{"compound": "O12SeY6", "space_group": "R-3", "method": "ML-HSE06", "R (below E_g)": 0.10}
{"compound": "Ca2Hf2Ge3MoO15", "space_group": "P1", "method": "ML-HSE06", "R (below E_g)": 0.10}